Source of all values: a machine-learned model estimating the named method's output, not calculations or measurements. Some random noise has been added.

What does surrogate HSE06 give for the neutral-state binding energy of the 1NN complex of vanadium on the Ga sublattice with Si occupying one P site in zinc-blende GaP? 1.98 eV.
As for the Ti interstitial in the first coordination shell of H occupying one Ge site in Ge, the pair dissociation energy (energy needed to split the neutral pair into isolated neutral defects) with surrogate HSE06 comes out at 2.9 eV.
The surrogate r2SCAN+rVV10 number for the work of separation of Ta(110) on TiO2-ended SrTiO3(001) (cubic perovskite structure) with 5.9e14 atoms/cm² of B where the two meet (remark: this method failed a lab check: a work of adhesion's change between two substrates) is 2.74 J/m2.
With exchange and correlation described by surrogate r2SCAN, the segregation energy per atom (most stable interface position minus a position inside the semiconductor) for substitutional N at the junction of amorphous TaYO4 and Si(001) (remark: an idealized interface; a learned potential made the glass) is -1.1 eV.
Surrogate r2SCAN puts the best-site segregation energy for the Mo3Ge/Ge(111) heterointerface hosting a single In atom replacing Ge (remark: an idealized interface) at -0.69 eV.
[surrogate r2SCAN] The interfacial work of separation (both surfaces relaxed, impurity retained by the one that binds it more strongly) for a layer of RuAl(110) on a substrate of Sr-ended SrHfO3(101) (orthorhombic perovskite structure) with Cl at 2/3 monolayer coverage sandwiched between them (remark: not checked against measurements) is about 0.6 J/m2.
Density functional theory with surrogate HSE06 puts the pair binding energy (neutral charge states, negative if unbound) for substitutional C on the Si site in the first coordination shell of Cr substituting for Ge in SiGe (F-43m) at 1.08 eV.
Applied to a monovacancy with two As substituted in its first shell in Si (Fd-3m) after capturing the Co interstitial (remark: all defects neutral), surrogate HSE06 gives the incremental interstitial binding energy as 3.43 eV.
As for the Sn(100)-on-SnO(001) (litharge structure) interface carrying P at 13.9 atoms per nm² (remark: not checked against measurements), the relaxed interfacial work of separation with surrogate r2SCAN comes out at 0.2 J/m2.
The surrogate r2SCAN+rVV10 number for the work of separation of an overlayer of Pd(111) on wurtzite-type ZnO(11-20) with C at a dose of 1.3e15 cm^-2 at the buried interface (remark: this method failed a lab check: a work of adhesion's change between two substrates) is 0.94 J/m2.
With surrogate HSE06, the interstitial-to-cluster binding energy for silicon containing one Au atom in an interstitial position attached to a vacancy whose nearest neighbours include one C (remark: all defects neutral) is about 5.70 eV.
Surrogate r2SCAN+rVV10 puts the work of separation (relaxed, with the impurity staying on whichever surface gives the lower energy) for Cu(001) on TaN(001) (rock salt structure) with 2.1 Mn atoms per square nanometre between them (remark: this method has passed no lab check, and failed one on pairs that react) at about 3.5 J/m².
The attachment energy (one extra neutral interstitial joining a neutral cluster, positive if bound) for a cluster of three Be substituted next to a vacancy in Si (Fd-3m) after capturing one W atom in an interstitial position, according to surrogate HSE06, is about 1.88 eV.
Turning to SiGe, ordered as zinc blende (the real alloy is random) containing Sb at a site normally held by Si and an interstitial O atom as nearest neighbours, the surrogate HSE06 neutral complex binding energy amounts to 0.8 eV.
For InGaAs2 containing P at a site normally held by As and the Cl interstitial as nearest neighbours, we find the surrogate HSE06 binding energy (neutral pair relative to its separate neutral parts, positive if bound) to be 0.5 eV.
